Machine-learning estimates, not calculations

Task: estimate the ML-estimated HSE06 result for a defect pair of an interstitial Mn atom and an interstitial Li atom in AlN.
Answer: binding energy E_b ((Liᵢ–Mnᵢ)⁺³ formed from Liᵢ⁺¹ + Mnᵢ⁺², isolated defects minus complex) -0.82 eV

Q: What does estimated HSE06 give for a defect pair of W replacing Hf and B replacing Hf in HfO₂ (Pca2₁, No. 29)?
A: The binding energy E_b ((B_Hf–W_Hf)⁺² formed from B_Hf⁰ + W_Hf⁺², isolated defects minus complex) is 0.69 eV.